Surrogate-model predictions

ML-r²SCAN run on rhombohedral Al2O3 (alumina) [R-3c], interstitial bismuth diffusion, corundum, q = -1 finished: migration barrier = 1.31 eV
ML-predicted r²SCAN run on hexagonal WSe2 (tungsten diselenide) [P6_3/mmc], interstitial iron diffusion, bulk 2H, q = +1 finished: migration barrier = 0.86 eV
estimated HSE run on cubic CaF2 (calcium fluoride) [Fm-3m], interstitial molybdenum diffusion, fluorite-type, q = +2 finished: migration barrier = 1.79 eV
ML-estimated HSE run on ZrO2 [P21/c], Lu migration by the interstitial mechanism, monoclinic, charge +3 finished: migration barrier = 2.16 eV
ML-predicted r²SCAN run on tetragonal SnO (tin monoxide) [P4/nmm], interstitial palladium diffusion, tetragonal, q = +1 finished: migration barrier = 0.6 eV
ML-estimated r²SCAN run on cubic AlAs (aluminum arsenide) [F-43m], interstitial molybdenum diffusion, zinc-blende, q = 0 finished: migration barrier = 1.59 eV
surrogate r²SCAN run on CdTe [F-43m], K migration by the vacancy mechanism, zinc-blende, on Cd's site, paired with a vacancy of Cd, charge -3 finished: migration barrier = 1.56 eV
estimated r²SCAN run on tetragonal TiO2 (titanium dioxide) [P4_2/mnm], interstitial fluorine diffusion, rutile, q = +1 finished: migration barrier = 1.51 eV
ML-r²SCAN run on Ag [Fm-3m], Pt migration by the vacancy mechanism, fcc, on Ag's site, paired with a vacancy of Ag finished: migration barrier = 0.88 eV
ML-predicted r²SCAN run on cubic In2O3 (indium oxide) [Ia-3], interstitial boron diffusion, bixbyite, q = +1 finished: migration barrier = 1.76 eV
estimated HSE run on rhombohedral LaAlO3 (lanthanum aluminate) [R-3c], interstitial yttrium diffusion, rhombohedral, q = +1 finished: migration barrier = 1.3 eV
ML-r²SCAN run on ZrSiO4 [I41/amd], Se migration by the interstitial mechanism, zircon-type, charge +2 finished: migration barrier = 1.03 eV